Compound	Symmetry	Theory	Estimated energy band gap [eV]
Ru2Pt3	I4/mmm, tetragonal	ML-r2SCAN meta-GGA	0.00
Pb2SeBr2	P-3m1	ML-r2SCAN+rVV10	1.71